| compound | symmetry | method | result |
|---|---|---|---|
| Al2Ba3N4 | Pnna | ML-r²SCAN+rVV10 | valence-band hole effective mass 2.44 m_e |
| Sc4NaRbF14 | P-1 | ML-r²SCAN | valence-band hole effective mass 19.8 m_e |
| Ru2SiO6 | C2/m | ML-r²SCAN | valence-band hole effective mass 2.20 m_e |
| La2OSeF2 | P63/m | ML-r²SCAN | valence-band hole effective mass 2.11 m_e |
| W7Cs16O29 | Pm | ML-r²SCAN | valence-band hole effective mass 29.9 m_e |
| Zr3O7 | Pmmn | ML-r²SCAN+rVV10 | valence-band hole effective mass 2.10 m_e |
| Y2TlK3S6 | C2/m | ML-r²SCAN+rVV10 | valence-band hole effective mass 1.48 m_e |
| KC4O3SF9 | P2/c | ML-r²SCAN+rVV10 | valence-band hole effective mass 12.9 m_e |
| MgLa2O4 | P42/ncm | ML-r²SCAN, averaged at 300 K, over all directions | average hole effective mass 2.67 m_e |
| Ta6Bi6SrBa2O27 | Immm | ML-r²SCAN | valence-band hole effective mass 2.90 m_e |
| potassium perchlorate | F-43m | ML-r²SCAN | valence-band hole effective mass 5.9 m_e |
| Na2Ca(CrO3)2·2H2O | P-1 | ML-r²SCAN+rVV10 | valence-band hole effective mass 16.6 m_e |
| AlOCl | Pca21 | ML-r²SCAN+rVV10 | valence-band hole effective mass 3.18 m_e |
| MgCd2O3 | Pmmn | ML-r²SCAN | valence-band hole effective mass 1.05 m_e |
| Cu2SiO3 | Imm2 | ML-r²SCAN | valence-band hole effective mass 4.2 m_e |
| CrMnF5 | C2/c | ML-r²SCAN+U | valence-band hole effective mass 4.8 m_e |